Estimates for ideal, clean interfaces

We ran ML-predicted r2SCAN+rVV10 on P6̄2m Pt₂Ge (101̄1) on a Fm3̄m Rh (110) substrate and found that its work of separation is 3.81 J m⁻².
We ran ML-predicted r2SCAN+rVV10 on the Sr-terminated orthorhombic perovskite-type SrSnO₃ (010)/Ce (001) interface (remark: this method failed a lab check: a work of adhesion's change between two substrates) and found that its work of separation is 1.53 J m⁻².
We ran ML-predicted r2SCAN+rVV10 on Fm3̄m ZrN (100) on an I4̄2d ZnSnSb₂ (100) substrate (remark: this method failed a lab check: work of separation) and found that its work of separation is 0.95 J m⁻².
When Pd(001) on HfSi2(111) (C49 structure) is calculated with ML-predicted r2SCAN+rVV10 (remark: this method has passed no lab check, and failed one on pairs that react), the work of separation is 4.43 J m⁻².
When P6/mmm ZrB₂ (0001) on a Pm3̄m HoTl (111) substrate is calculated with ML-predicted r2SCAN+rVV10, the work of separation is 3.92 J m⁻².
We ran ML-predicted r2SCAN+rVV10 on P6₃/mmc La (0001) on a Pm3̄m RbAu (110) substrate (remark: this method failed a lab check: work of separation) and found that its work of separation is 1.22 J m⁻².
When Fm3̄m LaH₂ (111) on a Cmcm YGe (010) substrate is calculated with ML-predicted r2SCAN+rVV10, the work of separation is 1.63 J m⁻².
When Imm2 Cu2SnTe3(010) on P4/mmm TiAlN2(001) [rock salt (100)] is calculated with ML-predicted r2SCAN+rVV10, the work of separation is 1.06 J m⁻².